Estimates from a network trained on simulations for materials that may not exist (not calculations):

ML-r2SCAN+U gives Sr2Se3 (space group Iba2, #45) an electron density of states mass of 1.31 m_e. ML-DFT (r2SCAN) gives RbTmGeO4 (space group Pnma, #62) (at 300 K) a frequency below which heat is carried (90%) of 127 cm-1. ML-DFT (r2SCAN) predicts that HfS (space group P63/mmc, #194) has a daylight through a 10 nm film of 25.0 %. ML-r2SCAN with HSE06 band edges predicts that a native Te interstitial in ZnSc2Te4 (space group Fd-3m, #227) (in the growth that favours it most) (remark: further charges may be stable) has a formation energy with Fermi level at valence band top (charge +2) of 2.08 eV. ML-DFT (r2SCAN) predicts that Y6ThZr7N14 (space group R-3) has a Young's modulus of 354 GPa. ML-DFT (r2SCAN) gives Al2TaGa (space group Fm-3m, #225) a formation energy with spin-orbit coupling of -0.13 eV/atom. ML-DFT (r2SCAN) predicts that YZrCr4 (space group F-43m, #216) has a daylight through a 10 nm film of 24.6 %. ML-r2SCAN+U predicts that Ti4CuO2 (space group P-3m1) has an elastic constant (C12) of 120 GPa.